| Formula | Theory | Remark | Electron barrier [eV] |
|---|---|---|---|
| NbFeSb(100) (F-43m) with a NdMg2(100) (Fd-3m) overlayer | ML-r²SCAN+rVV10 with HSE06 band edges | this method failed a lab check; 4f levels left out | 0.40 |